- ZrO2 with a Zr3Sc metal gate: ML-DFT-r2SCAN (remark: a learned potential made the glass) work of adhesion Wad for rigid separation 4.40 J/m^2